Estimates from a network trained on simulations for materials that may not exist (not simulated directly):

We ran ML-RPBE on the (110) surface plane of orthorhombic TcP [Pnma, no. 62] and found that its ΔE_CO* (RPBE) is -1.38 eV. When the (0001) surface plane of hexagonal Zn10Mg6SrBa [P-6m2, no. 187] is calculated with ML-RPBE, the E_ad of O using RPBE is -1.60 eV. We ran ML-RPBE on the (113) surface plane of tetragonal Ni9MnGe2 [P4/mmm, no. 123] and found that its ΔE_OH* (RPBE) is -0.18 eV. When the (110) surface plane of orthorhombic Pb3Cu3FeIn15Mn12 [Pmm2, no. 25] is calculated with ML-RPBE, the E_ad of H using RPBE is -0.29 eV.